Surrogate-model predictions for known or invented materials (not calculations):

Calculations on TaFe2Ge4SbO16 (C2/m) with ML-PBEsol+U, on the structure from r2SCAN+U, of the electrons alone, at long wavelengths yield a birefringence of 0.148.
With ML-r2SCAN meta-GGA, we obtain for Cs3NaCu2SO3 (I4/mmm) a mean interband ε2 from 800 to 2500 nm of 2.0.
Calculations on triclinic Mg$_2$GdTaO$_6$ (#2) with ML-r2SCAN+U yield a predicted least direct gap of 4.67 eV.
Calculations on orthorhombic Ba$_2$Rh$_2$Ir$_3$B$_4$ (#69) with ML-r2SCAN meta-GGA yield a states at the Fermi level of 0.356 per eV per atom.
Calculations on rhombohedral La$_3$Y$_3$ScSe$_8$ (#166) with ML-r2SCAN+rVV10 yield a wavelength (dip in reflectance) of 534 nm.
With ML-r2SCAN meta-GGA, we obtain for tetragonal Ni$_5$Si$_4$Zn (#123) a permittivity at 633 nm (ε2) of 18.6.
Calculations on tetragonal AlWO$_5$ (#113) with ML-r2SCAN+rVV10 yield a volume of 10.7 Å³/atom.
Calculations on trigonal NaSnTe (#164) with ML-r2SCAN+rVV10 yield a permittivity at 633 nm (ε2) of 4.3.
Calculations on orthorhombic Cu$_6$Ag$_{12}$Ge$_3$AuS$_2$ (#58) with ML-r2SCAN meta-GGA yield an absorption of a small sphere in water (400 to 700 nm) of 20.7 μm²/μm³.
With ML-r2SCAN meta-GGA, we obtain for TbCoCuC (P4/nmm) a mean sound speed of 2.94 km/s.
Calculations on hexagonal Si$_3$H$_{17}$C$_6$N$_9$Cl$_2$ (#176) with ML-r2SCAN+rVV10 shifted to the HSE06 gap yield a refractive index at long wavelengths of 1.67.
With ML-r2SCAN+U shifted to the HSE06 gap, we obtain for MnCo2As6O21 (P21) a predicted onset above band gap of 0.050 eV.
With ML-r2SCAN meta-GGA, we obtain for tetragonal BaTe$_2$Ga$_2$ (#129) an absorption of a small sphere in water (400 to 700 nm) of 12.6 μm²/μm³.
Calculations on Au6Rh2Ge (C2/m) with ML-r2SCAN meta-GGA yield a reflectance (550 nm) of 57.8 %.
With ML-HSE06 hybrid DFT, we obtain for monoclinic NiPd$_2$O$_2$(CuO$_4$) (#15) a predicted least direct gap of 1.71 eV.
Calculations on orthorhombic BaEr$_5$O$_7$F$_3$ (#36) with ML-r2SCAN meta-GGA (remark: 4f levels left out) yield a r2SCAN gap without the coupling of 4.80 eV.